Machine-learning estimates, not calculations

When Na on Hf's site next to Nb on Hf's site in polar orthorhombic HfO2 is calculated with ML-predicted HSE06, the binding energy for E_F pinned at mid-gap is 0.83 eV.

We ran ML-HSE06 on the N_C-Na_i pair in 4H-SiC and found that its energy gain upon N_C(+1) + Na_i(+1) + 2 e⁻ → N_C–Na_i(0) is 0.45 eV.

We ran ML-predicted HSE06 on Ba on Si's site next to interstitial O in alpha-quartz SiO2 (P3221) and found that its binding energy for E_F pinned at the conduction band's bottom is -1.44 eV.

When interstitial C beside a Sc atom occupying a Zr site in monoclinic ZrO2 (P21/c) is calculated with estimated HSE06, the neutral binding energy is 3.12 eV.

When the H_Ge-Sb_Ge pair in diamond-cubic Ge (Fd-3m) is calculated with ML-HSE06, the pair binding energy at total charge -2 is 1.09 eV.

We ran estimated HSE06 on the Cu interstitial next to Se on the Si sublattice in diamond cubic Si and found that its fixed-charge binding energy for Se_Si(0) + Cu_i(0) → Se_Si–Cu_i(0) is 0.78 eV.

When Li occupying one Al site immediately neighbouring Li substituting for Al in α-Al2O3 is calculated with ML-HSE06, the defect-pair binding energy for Li_Al(0) + Li_Al(+1) → Li_Al–Li_Al(+1) is 1.21 eV.

When the Fe_Ti-Sn_Ti complex in rutile TiO2 is calculated with ML-estimated HSE06, the binding energy (positive if they attract) (between neutral defects) is 0 eV.

We ran ML-HSE06 on Si on Ga's site next to interstitial Fe in β-Ga2O3 (C2/m) and found that its E_B (neutral) is -0.07 eV.

We ran ML-predicted HSE06 on a vacant silicon site beside yttrium substituting for silicon in orthorhombic Si2N2O and found that its pair binding energy at total charge 0 is 2.93 eV.

We ran ML-predicted HSE06 on a Be_La substitution next to a missing aluminum atom in rhombohedral LaAlO3 (R-3c) and found that its charge-conserving binding energy for Be_La(-1) + v_Al(-3) → Be_La–v_Al(-4) is -0.08 eV.

We ran ML-predicted HSE06 on the nearest-neighbour pair of one O atom in place of a host N atom and Y substituting for Al in wurtzite AlN (P63mc) and found that its binding energy (attraction positive) for O_N(0) + Y_Al(0) → O_N–Y_Al(0) is 0.92 eV.